formula & space group & theory & electronic permittivity \\
\hline
NbCl₄ (niobium tetrachloride) & No. 5 & ML-r²SCAN and r²SCAN+rVV10 & 4.26 \\